Machine-learning estimates, not calculations

At the ML-estimated HSE06 level, the selenium-boron pair (Se<sub>O</sub>–B<sub>Mg</sub>) in MgO (magnesia) (#225) (remark: shallow levels aren't counted) shows a (+/0) defect level above the top of the valence band of 5.71 eV.

At the estimated HSE06 level, the niobium-fluorine pair (Nb<sub>Hf</sub>–F<sub>O</sub>) in baddeleyite-type hafnium dioxide (remark: shallow levels aren't counted) shows a (0/2-) defect level above the top of the valence band of 5.67 eV.